Estimates for ideal, clean interfaces

crystal  theory  remark  work of separation [J/m²]
film of tetragonal Hf3Si2 (110) on cubic Co2FeAl (100)  estimated r²SCAN+rVV10  -  4.8
Pm-3m YMg(100) on P63/mmc WS2(0001)  estimated r²SCAN+rVV10  this method failed a lab check: work of separation  1.52
film of cubic Pt (110) on cubic Ti3AlN (110)  estimated r²SCAN+rVV10  -  7.53
Fm-3m LaTe(100) on P-6m2 MoP(10-11)  estimated r²SCAN+rVV10  -  2
film of Zn (0001) on Mo-terminated cubic perovskite-type SrMoO3 (001)  estimated r²SCAN+rVV10  this method has passed no lab check, and failed one on pairs that react  1.25
Imm2 SrSi6N8(010) on 4H SiC(10-10)  estimated r²SCAN+rVV10  -  2.56
film of cubic ScRh3 (111) on monoclinic Pt3Si (11-1)  estimated r²SCAN+rVV10  -  4.42
film of W (110) (Im-3m) on rhombohedral B6As (10-11)  estimated r²SCAN+rVV10  this method failed a lab check: work of separation  4.2
P63/mmc Ti2AlN(0001) on Pm-3m SrMg(110)  estimated r²SCAN+rVV10  -  2.22
film of cubic LuMg (110) on orthorhombic NiSb2 (010)  estimated r²SCAN+rVV10  -  2.48
film of tetragonal Hf2Si (101) on rhombohedral CuCrO2 (1-102)  estimated r²SCAN+rVV10  this method failed a lab check: work of separation  2.24
film of Pb (001) on rock salt-type KCl (001)  estimated r²SCAN+rVV10  this method failed a lab check: a work of adhesion's change between two substrates  0.23
Fm-3m NiSi2(110) on I4/mcm CoSn2(100)  estimated r²SCAN+rVV10  -  1.29
film of Li (110) on HfO2 (210) (polar orthorhombic hafnia type)  estimated r²SCAN+rVV10  this method failed a lab check: a work of adhesion's change between two substrates  1.55
film of rhombohedral PtCoO2 (0001) on orthorhombic WP2 (021)  estimated r²SCAN+rVV10  -  4.81
film of cubic Ti3AlC (100) on cubic Yb (100)  estimated r²SCAN+rVV10  -  1.92